Surrogate-model predictions for known or invented materials (not first-principles results):

amorphous Si68La26Ti6 oxynitride with 10% N
functional: an ML model of a learned potential
mass per unit volume: 3.6 g/cm³

mercury gallium selenide HgGa₂Se₂ in R3̄m, no. 166, (0001) surface plane
functional: ML-r2SCAN+rVV10
γ_surf: 0.1 J/m^2

MnPt (001) [P4/mmm] contact on KCl (100) [Fm3̄m]
functional: ML-r2SCAN+rVV10 with HSE06 band edges
remark: this method failed a lab check
Ec − EF at the interface: 2.6 eV

Pt3In5 in P4/nmm, (102) surface
functional: an ML model of the study of adsorption in HSE06 (starting from r2SCAN's structures)
E_ads of OH (HSE06): 0.1 eV